Q: What does ML-HSE06 hybrid DFT give for Zr₅LiTe₁₀ (P1̄, triclinic)?
A: The estimated band gap with SOC is 0.00 eV.